Estimates from a network trained on simulations for known or invented materials

formula; space group; method; arithmetic mean of the phonon frequencies [cm-1]
Ba₃Ge₂B₆O₁₆; #2; ML-DFT-r2SCAN; 538
Mg₂In₃CrS₈; #166; ML-DFT-r2SCAN; 218
AgGeF₆; #2; ML-DFT-r2SCAN; 298
GaGeAsSe; #156; ML-r2SCAN+rVV10; 170
V₃SnC₂; #194; ML-DFT-r2SCAN; 349
Ac₂MgPdO₆; #148; ML-DFT-r2SCAN; 319
SbInSe₂; #84; ML-r2SCAN+rVV10; 114
titanium diarsenide (TiAs₂); #62; ML-DFT-r2SCAN; 191
CaFeAs₂O₇; #2; ML-r2SCAN+U; 387
LuAgTe₂; #113; ML-r2SCAN+rVV10; 92
Bi₄MgSe₇; #164; ML-r2SCAN+rVV10; 114
C₆H₅FN₂O; #14; ML-DFT-r2SCAN; 1066
Mg₃CrN₄; #14; ML-DFT-r2SCAN; 432
yttrium(III) telluride (Y₂Te₃); #173; ML-r2SCAN+rVV10; 111
antiperovskite Sm₃InN; -; ML-DFT-r2SCAN; 158
Cs₃In₂F₉; #194; ML-r2SCAN+rVV10; 204